Machine-learning estimates, not calculations

estimated r²SCAN+rVV10 gives a film of cubic GeTe(111) on hexagonal CdSe(0001)A a work of separation (WoS) of 0.5 J m⁻². estimated r²SCAN+rVV10 predicts that a film of cubic ZnSe(110) on monoclinic La₂Si₂O₇(011) has a work of separation (WoS) of 0.6 J m⁻². estimated r²SCAN+rVV10 predicts that I41/amd MoB(001) on Cmcm Nb2B3(111) has a work of separation (WoS) of 4.1 J m⁻². estimated r²SCAN+rVV10 gives a film of hexagonal Ru(0001) on rhombohedral Bi(011̄2) a work of separation (WoS) of 2.7 J m⁻². estimated r²SCAN+rVV10 gives a film of rhombohedral PdCoO₂(0001) on tetragonal HfO₂(101) (remark: this method failed a lab check: work of separation) a work of separation (WoS) of 2.3 J m⁻². estimated r²SCAN+rVV10 predicts that a film of hcp Tl(101̄0) on bcc Mo(100) has a work of separation (WoS) of 2.5 J m⁻². estimated r²SCAN+rVV10 predicts that a film of hexagonal Be(0001) on cubic ScF₃(100) (remark: this method failed a lab check: work of separation) has a work of separation (WoS) of 0.5 J m⁻². estimated r²SCAN+rVV10 gives a film of orthorhombic AuSn₄(010) on hexagonal Zr(0001) a work of separation (WoS) of 2.9 J m⁻². estimated r²SCAN+rVV10 predicts that P63/mmc Tl(10-11) on I41/amd Sn(101) has a work of separation (WoS) of 1 J m⁻². estimated r²SCAN+rVV10 predicts that a film of hexagonal K₃As(101̄1) on rock-salt NiO(100) has a work of separation (WoS) of 0.5 J m⁻². estimated r²SCAN+rVV10 predicts that I4/mmm TaNi2(001) on Im-3m Na(100) has a work of separation (WoS) of 1.8 J m⁻². estimated r²SCAN+rVV10 predicts that a film of tetragonal NbPd₃(001) on hexagonal TlInS₂(0001) (remark: this method failed a lab check: work of separation) has a work of separation (WoS) of 1 J m⁻².